These calculated values have been blurred a little, so none is exact.

For a V_O-Sc_Ce pair in ceria (CeO₂) (Fm-3m) (remark: the host may rearrange around Sc_Ce(+2)), the pair binding energy for Fermi level at the host's own trapped hole's level (positive = bound) expected from approximate HSE06 is 0.38 eV.
Next is an Y_Al-Sc_Al pair in AlN, where approximate HSE06 puts the pair binding energy for Fermi energy at mid-gap (positive = bound) at -0.12 eV.
System: a V_N-Si_Al pair in AlN; functional: approximate HSE06; pair binding energy for (Si_Al-V_N)¹⁺ formed from Si_Al¹⁺ + V_N⁰ (positive = bound): about 0.4 eV.
With approximate HSE06, the pair binding energy for (Mg_Hf-Y_Hf)⁰ formed from Mg_Hf¹⁺ + Y_Hf¹⁻ (positive = bound) for an Y_Hf-Mg_Hf pair in ferroelectric orthorhombic HfO₂ (remark: the host may rearrange around Mg_Hf(+1)) is about 0.8 eV.
Question: For a V_Ti-F_O pair in anatase (TiO₂), what is the pair binding energy for (F_O-V_Ti)³⁻ formed from F_O¹⁺ + V_Ti⁴⁻ (positive = bound) in approximate r2SCAN? Answer: 0.64 eV.
Evaluating the pair binding energy for Fermi energy at mid-gap (positive = bound) for an Oᵢ-S_O pair in alpha-quartz SiO₂ with approximate HSE06 gives about 2.6 eV.
Approximate HSE06 predicts the pair binding energy for Fermi energy at mid-gap (positive = bound) for a Cᵢ-Si_C pair in diamond (C) to be 0.99 eV.
Using approximate HSE06, we find that the pair binding energy for (S_C-Hᵢ)⁰ formed from S_C⁰ + Hᵢ⁰ (positive = bound) for S on C's site next to interstitial H in C (Fd-3m) is about 3.25 eV.
What does approximate PBE0 give for the pair binding energy for (Al_Y-Si_Y)¹⁻ formed from Al_Y⁰ + Si_Y¹⁻ (positive = bound) of a Si_Y-Al_Y pair in cubic Y₂O₃ (Ia-3)? 0.42 eV.
For the pair binding energy for Fermi energy at the conduction band edge (positive = bound) of a Hᵢ-Ta_Sn pair in tetragonal rutile SnO₂, approximate HSE06 yields -0.4 eV.
The approximate PBE0 data give the pair binding energy for (C_O-Si_Hf)²⁻ formed from C_O²⁻ + Si_Hf⁰ (positive = bound) for a Si_Hf-C_O pair in ferroelectric orthorhombic HfO₂ as about 1.3 eV.
Density functional theory with approximate r2SCAN puts the pair binding energy for (C_Al-Zr_Al)²⁻ formed from C_Al³⁻ + Zr_Al¹⁺ (positive = bound) for a Zr_Al-C_Al pair in α-Al₂O₃ (R-3c) (remark: C_Al–Zr_Al(-2) has rearranged away from the named sites; the host may rearrange around C_Al–Zr_Al(-2); the host may rearrange around C_Al(-3)) at about 2.4 eV.
With the approximate HSE06 functional, the pair binding energy for (S_O-Sc_Hf)³⁺ formed from S_O⁴⁺ + Sc_Hf¹⁻ (positive = bound) for a Sc_Hf-S_O pair in m-HfO₂ (remark: a level of S_O–Sc_Hf may be missing) works out to 1.79 eV.
The approximate r2SCAN number for the pair binding energy for (Pt_Si-Sn_Si)¹⁻ formed from Pt_Si¹⁻ + Sn_Si⁰ (positive = bound) of Pt on Si's site next to Sn on Si's site in diamond cubic Si (Fd-3m) is about 0.2 eV.
Q: What is the approximate r2SCAN pair binding energy for (F_O-V_Si)³⁻ formed from F_O¹⁻ + V_Si²⁻ (positive = bound) for a V_Si-F_O pair in α-quartz SiO₂ (P3₂21) (remark: F_O–v_Si(-3) may not be converged; the host may rearrange around v_Si(-2))? A: 6.11 eV.
Property: pair binding energy for (Fᵢ-Fᵢ)¹⁺ formed from Fᵢ⁰ + Fᵢ¹⁺ (positive = bound); system: a Fᵢ-Fᵢ pair in GaN (remark: the host may rearrange around F_i–F_i(+1); F_i can rearrange into a lower defect); approximate r2SCAN value: about 3.25 eV.
